These calculated values have been blurred a little, so none is exact

Calculations on the Zn-Si pair (Zn_Si–Si_i) in diamond cubic Si (space group Fd-3m) with approximate DFT-HSE06 (remark: Zn_Si–Si_i(0) has rearranged away from the named sites) yield a complex binding energy (neutral defects, energy released on pairing) of 3.79 eV.
With approximate DFT-HSE06, we obtain for the Mg-Nb pair (Mg_Zr–Nb_Zr) in monoclinic ZrO2 (space group P21/c) (remark: the host may rearrange around Mg_Zr–Nb_Zr(+2); the host may rearrange around Mg_Zr(+1)) a complex binding energy ((Mg_Zr–Nb_Zr)^{+2} from Mg_Zr^{+1} + Nb_Zr^{+1}, energy released on pairing) of -0.13 eV.
With approximate DFT-HSE06, we obtain for the N-F pair (N_C–F_i) in 4H-SiC a complex binding energy (neutral defects, energy released on pairing) of 3.93 eV.
With approximate DFT-HSE06, we obtain for the Al-Li pair (Al_Hf–Li_i) in monoclinic HfO2 (space group P21/c) a complex binding energy (Fermi level in the middle of the gap, energy released on pairing) of 0.73 eV.